Neural-network predictions (not simulated directly).

Calculations on AsCsZn(001) surface (P4/nmm) with ML-r2SCAN+rVV10 yield an ionization potential of 1.2 eV.
Calculations on the (01-1) surface of GaAl2As3O12 (P-1) with ML-DFT (r2SCAN) yield an ionization potential of 8.1 eV.
With ML-DFT (r2SCAN), we obtain for the (100) surface of LaYTa2O8 (Fddd) an ionization potential of 6.7 eV.
Calculations on BeC<sub>2</sub>Ca<sub>2</sub>O<sub>7</sub>(102) surface (P-42<sub>1</sub>m) with ML-DFT (r2SCAN) yield an ionization potential of 6.0 eV.
Calculations on As<sub>4</sub>IrRh(001) surface (P2<sub>1</sub>) with ML-DFT (r2SCAN) yield an ionization potential of 5.3 eV.
Calculations on CoCr<sub>2</sub>Li<sub>7</sub>NaO<sub>10</sub>(101) surface (P2<sub>1</sub>) with ML-r2SCAN+U yield an ionization potential of 4.1 eV.
With ML-r2SCAN+rVV10, we obtain for the (103) surface of Cs2UO2(NO3)4 (I41/amd) an ionization potential of 7.2 eV.
With ML-r2SCAN+rVV10, we obtain for In<sub>2</sub>Se<sub>4</sub>Te(110) surface (I4/m) an ionization potential of 5.6 eV.
Calculations on IrKS<sub>2</sub>(0001) surface (R-3m) with ML-r2SCAN+rVV10 yield an ionization potential of 1.4 eV.
Calculations on the (10-10) surface of GaSb (P63mc) with ML-DFT (r2SCAN) yield an ionization potential of 4.6 eV.
Calculations on ISe<sub>2</sub>Tl<sub>5</sub>(101) surface (I4/mcm) with ML-r2SCAN+rVV10 yield an ionization potential of 4.3 eV.
Calculations on Ag<sub>2</sub>Cl<sub>6</sub>Pt(0001) surface (R-3) with ML-r2SCAN+rVV10 yield an ionization potential of 7.2 eV.
With ML-r2SCAN+rVV10, we obtain for Nb<sub>2</sub>O<sub>7</sub>Pb<sub>2</sub>(010) surface (Cmc2<sub>1</sub>) an ionization potential of 6.5 eV.
Calculations on the (100) surface of SrNi2O4 (P4/mnc) with ML-r2SCAN+rVV10 yield an ionization potential of 4.7 eV.
Calculations on Na<sub>4</sub>O<sub>5</sub>Te(001) surface (P-1) with ML-DFT (r2SCAN) yield an ionization potential of 4.3 eV.
With ML-DFT (r2SCAN), we obtain for Cr<sub>3</sub>IrS<sub>8</sub>Zn<sub>2</sub>(100) surface (P4<sub>3</sub>32) an ionization potential of 5.4 eV.
Calculations on GdH<sub>2</sub>Te<sub>2</sub>Y(110) surface (Pmc2<sub>1</sub>) with ML-DFT (r2SCAN) yield an ionization potential of 5.3 eV.
With ML-r2SCAN+U, we obtain for the (121) surface of NiNb2O6 (P42/n) an ionization potential of 7.3 eV.
With ML-DFT (r2SCAN), we obtain for La<sub>2</sub>O<sub>9</sub>Pt<sub>2</sub>Si<sub>2</sub>(10-3) surface (Cm) an ionization potential of 5.1 eV.
Calculations on O<sub>8</sub>ScTa<sub>2</sub>Ti(010) surface (Imm2) with ML-DFT (r2SCAN) yield an ionization potential of 4.1 eV.
With ML-DFT (r2SCAN), we obtain for the (100) surface of MgTe (Fm-3m) an ionization potential of 5.1 eV.
With ML-DFT (r2SCAN), we obtain for the (101) surface of BaLaIrH6Te (P2/m) an ionization potential of 4.9 eV.
With ML-DFT (r2SCAN), we obtain for the (10-12) surface of RbBeSb (P63/mmc) an ionization potential of 3.5 eV.
With ML-r2SCAN+U, we obtain for Ca<sub>2</sub>Cr<sub>2</sub>F<sub>10</sub>·H<sub>2</sub>O(001) surface (Cmce) an ionization potential of 7.0 eV.
With ML-DFT (r2SCAN), we obtain for La<sub>4</sub>N<sub>5</sub>Y(001) surface (I4/m) an ionization potential of 2.9 eV.
With ML-r2SCAN+rVV10, we obtain for ordered GaAs<sub>0.25</sub>P<sub>0.75</sub>(331) surface (P-43m) an ionization potential of 5.4 eV.
Calculations on the (013) surface of CsThAgPo3 (P21/m) with ML-r2SCAN+rVV10 yield an ionization potential of 4.1 eV.
Calculations on the (10-1) surface of Rb3GeOF5 (P21) with ML-DFT (r2SCAN) yield an ionization potential of 5.2 eV.
Calculations on B<sub>2</sub>Bi<sub>2</sub>Na<sub>6</sub>O<sub>19</sub>P<sub>4</sub>(221) surface (C2/c) with ML-DFT (r2SCAN) yield an ionization potential of 5.8 eV.
Calculations on InO<sub>3</sub>Sm(101) surface (Pnma) with ML-DFT (r2SCAN) (remark: 4f levels left out) yield an ionization potential of 5.7 eV.
Calculations on CMgNa<sub>2</sub>O<sub>6</sub>Si(10-1) surface (P2<sub>1</sub>/m) with ML-r2SCAN+rVV10 yield an ionization potential of 5.4 eV.
With ML-r2SCAN+D4, we obtain for Cs<sub>3</sub>I<sub>9</sub>Y<sub>2</sub>(10-12) surface (P-3m1) an ionization potential of 6.1 eV.